Learned estimates of DFT results (not simulated directly)

At the ML-r2SCAN level, GeIn$_2$SrZr$_2$ (Cmcm, No. 63) shows an average interband contribution to Im(ε) in the 800–2500 nm range of 25.2.
At the ML-r²SCAN+U level, Cu$_3$Mg$_2$O$_5$ (Immm, No. 71) shows a mass per unit volume of 5.50 g/cm^3.
At the ML-r2SCAN level, BiSbTi$_6$ (Pm$\bar{3}$, No. 200) shows an interband contribution to ε$_2$ at 5 eV of 8.8.
At the ML-r²SCAN+rVV10 level, Ag$_3$S$_2$Se$_6$Sn$_3$Ta$_2$ (P$\bar{4}$2m, No. 111) shows a vibrational free energy F$_{vib}$ at T = 100 K of 16.4 meV per atom.